Estimates for ideal, clean interfaces

- ZrTe (11$\bar{2}$0) on K (110): ML-predicted r2SCAN+rVV10 work per unit area to separate the interface into two free surfaces 0.6 J/m^2
- HfC (100) on Ti$_6$Ge$_5$ (110): ML-predicted r2SCAN+rVV10 work per unit area to separate the interface into two free surfaces 2.4 J/m^2
- PtSi (100) on AuSn (10$\bar{1}$1): ML-predicted r2SCAN+rVV10 work per unit area to separate the interface into two free surfaces 2 J/m^2
- I41md NbP(001) on Pna21 MgGeN2(100): ML-predicted r2SCAN+rVV10 (remark: this method failed a lab check: work of separation) work per unit area to separate the interface into two free surfaces 3 J/m^2
- Ti$_3$AlN (111) on ScSb (100): ML-predicted r2SCAN+rVV10 work per unit area to separate the interface into two free surfaces 2.3 J/m^2
- YbSi$_2$ (10$\bar{1}$1) on MoN (11$\bar{2}$0): ML-predicted r2SCAN+rVV10 work per unit area to separate the interface into two free surfaces 2.6 J/m^2
- Ta (100) on Rh (111): ML-predicted r2SCAN+rVV10 work per unit area to separate the interface into two free surfaces 5.7 J/m^2
- Pb (100) on TaRu (101): ML-predicted r2SCAN+rVV10 work per unit area to separate the interface into two free surfaces 2.3 J/m^2
- polar orthorhombic ZrO$_2$ (100) on TbVO$_4$ (110): ML-predicted r2SCAN+rVV10 work per unit area to separate the interface into two free surfaces 1.4 J/m^2
- Pnnm RuAs2(010) on I-42d SiO2(110): ML-predicted r2SCAN+rVV10 work per unit area to separate the interface into two free surfaces 0.9 J/m^2
- Pnma MoGe2(001) on Fm-3m PbTe(111): ML-predicted r2SCAN+rVV10 (remark: this method failed a lab check: work of separation) work per unit area to separate the interface into two free surfaces 1.1 J/m^2
- I4/mmm HfH2(101) on P63/mmc PdTe(10-10): ML-predicted r2SCAN+rVV10 work per unit area to separate the interface into two free surfaces 1.5 J/m^2
- ZnSe (110) on HfSe$_3$ (101): ML-predicted r2SCAN+rVV10 work per unit area to separate the interface into two free surfaces 0.3 J/m^2
- YOF (0001) on Li$_3$Sb (100): ML-predicted r2SCAN+rVV10 work per unit area to separate the interface into two free surfaces 0.5 J/m^2
- Lu$_2$Si$_2$O$_7$ (110) on LiC (101): ML-predicted r2SCAN+rVV10 work per unit area to separate the interface into two free surfaces 0.8 J/m^2
- Au (110) on Nb$_2$C (100): ML-predicted r2SCAN+rVV10 work per unit area to separate the interface into two free surfaces 3.6 J/m^2
- Fm-3m Au(111) on Cmcm Pd3Te2(010): ML-predicted r2SCAN+rVV10 work per unit area to separate the interface into two free surfaces 1.8 J/m^2
- Cu (111)/Sc$_2$Si$_2$O$_7$ (110) interface: ML-predicted r2SCAN+rVV10 (remark: this method failed a lab check: a work of adhesion's change between two substrates) reversible work per unit area to separate the interface into two free surfaces 0.7 J/m^2
- Pm-3m TmAu(110) on I4/mmm Sm2O2Te(103): ML-predicted r2SCAN+rVV10 (remark: this method failed a lab check: work of separation) work per unit area to separate the interface into two free surfaces 1.5 J/m^2
- ZrMo$_2$ (111) on TiSe$_2$ (0001): ML-predicted r2SCAN+rVV10 work per unit area to separate the interface into two free surfaces 2.4 J/m^2
- Cmcm Pd3Te2(021) on Pm-3m CoGa(110): ML-predicted r2SCAN+rVV10 work per unit area to separate the interface into two free surfaces 2.2 J/m^2
- VB (111) on Cu$_3$Ge (001): ML-predicted r2SCAN+rVV10 work per unit area to separate the interface into two free surfaces 3.3 J/m^2
- ThTe (111) on CaAg (010): ML-predicted r2SCAN+rVV10 work per unit area to separate the interface into two free surfaces 1.2 J/m^2
- PbS (110) on BeO (11$\bar{2}$0): ML-predicted r2SCAN+rVV10 work per unit area to separate the interface into two free surfaces 0.4 J/m^2
- Pb(001) on Ta-ended Ta2N(10−11) (ε-Fe2N structure): ML-predicted r2SCAN+rVV10 (remark: this method has passed no lab check, and failed one on pairs that react) reversible work per unit area to separate the interface into two free surfaces 2.7 J/m^2
- ThRh$_3$ (111) on Ta$_5$Si$_3$ (101): ML-predicted r2SCAN+rVV10 work per unit area to separate the interface into two free surfaces 4.4 J/m^2
- ScPt$_3$ (100) on hexagonal YSi$_2$ (10$\bar{1}$0): ML-predicted r2SCAN+rVV10 work per unit area to separate the interface into two free surfaces 5.1 J/m^2
- NdGa$_2$ (10$\bar{1}$1) on ZnCN$_2$ (100): ML-predicted r2SCAN+rVV10 (remark: this method failed a lab check: work of separation) work per unit area to separate the interface into two free surfaces 1.1 J/m^2
- Pd$_5$B$_2$ (100) on NaNO$_3$ (10$\bar{1}$1): ML-predicted r2SCAN+rVV10 (remark: this method failed a lab check: work of separation) work per unit area to separate the interface into two free surfaces 0.6 J/m^2
- CaHCl (001) on cubic C (100): ML-predicted r2SCAN+rVV10 work per unit area to separate the interface into two free surfaces 0.6 J/m^2
- Pd (111) on Os (10$\bar{1}$0): ML-predicted r2SCAN+rVV10 work per unit area to separate the interface into two free surfaces 5 J/m^2
- NbP (001) on cubic SrZrO$_3$ (100): ML-predicted r2SCAN+rVV10 (remark: this method failed a lab check: work of separation) work per unit area to separate the interface into two free surfaces 2.1 J/m^2